Surrogate-model predictions

sapphire (Al2O3), (Y_Al–Te_O) defect complex | ML-predicted DFT-HSE06 | E_bind for neutral defects (positive means attraction): 0.37 eV
Te1 Zn1, (Co_i–Mg_Zn) defect complex | ML-estimated DFT-HSE06 | E_bind for (Mg_Zn–Co_i)^+1 from Mg_Zn^0 + Co_i^+1 (positive means attraction): 0.14 eV
alpha-quartz SiO2, (H_i–V_Si) defect complex | ML-predicted DFT-HSE06 | E_bind for Fermi level in the middle of the gap (positive means attraction): 3.93 eV
diamond (C), pair made of a native C interstitial and a vanadium substitutional | surrogate DFT-HSE06 | E_bind for (vanadium_C–C_i)^0 from vanadium_C^0 + C_i^0 (positive means attraction): 3.48 eV
Si, (Si_i–N_i) defect complex | surrogate DFT-HSE06 | E_bind for neutral defects (positive means attraction): 3.02 eV
4H-SiC, (In_Si–Ge_C) defect complex | ML-estimated DFT-HSE06 | E_bind for neutral defects (positive means attraction): 0.41 eV
monoclinic ZrO2 (P21/c), Se on O's site next to Sr on Zr's site | ML-estimated DFT-HSE06 | E_bind for (Se_O–Sr_Zr)^0 from Se_O^+2 + Sr_Zr^-2 (positive means attraction): 1.45 eV
diamond-cubic Ge (Fd-3m), vacancy of Ge next to interstitial Na | ML-estimated DFT-HSE06 | E_bind for (V_Ge–Na_i)^-2 from V_Ge^-3 + Na_i^+1 (positive means attraction): 1.25 eV
wurtzite ZnO (P63mc), Fe on Zn's site next to Si on Zn's site | surrogate DFT-HSE06 | E_bind for neutral defects (positive means attraction): 0.07 eV
zinc-blende Si0.5Ge0.5, (N_Ge–C_Si) defect complex, compositionally ordered alloy | estimated DFT-HSE06 | E_bind for Fermi level at the valence band maximum (positive means attraction): -0.03 eV
wurtzite AlN (P63mc), Fe on Al's site next to Se on N's site | ML-estimated DFT-HSE06 | E_bind for (Fe_Al–Se_N)^-1 from Fe_Al^-1 + Se_N^0 (positive means attraction): 1.06 eV
ordered Hf0.5Zr0.5O2 (Pc, #7), (In_Zr–Ge_Zr) defect complex, compositionally ordered alloy | surrogate DFT-HSE06 | E_bind for Fermi level in the middle of the gap (positive means attraction): 0.19 eV